Estimated by a model fitted to DFT

With estimated r2SCAN+rVV10, we obtain for YbHg(110) on an Ag$_2$F(01$\bar{1}$1) substrate a work of separation per unit area of 2.7 J m⁻².

Calculations on ScPt(110) on a SnSe$_2$(0001) substrate with estimated r2SCAN+rVV10 (remark: this method failed a lab check: work of separation) yield a work of separation per unit area of 2.17 J m⁻².